triclinic AlCd4La3OSe9 (space group P-1, #2), interstitial H atom (H_i) by an ML model of the study of a defect (r2SCAN, against HSE06's band edges, with one trapped carrier's self-interaction removed) (remark: further charges may be stable) => ΔHf of the defect at EF = E_VBM + Eg/2 in its most favorable growth limit 1.13 eV
orthorhombic As3Ge3K (space group Pbam, #55) by ML-DD-r2SCANH => predicted bandgap energy 1.57 eV
monolayer SnS2 on HfSiS by ML-r2SCAN+rVV10 with HSE06 band edges (remark: this method failed a lab check) => barrier height ΦBn 0.25 eV
monoclinic Ni5Ta (space group C2/m, #12) by ML-r2SCAN+rVV10 => bulk modulus B0 241 GPa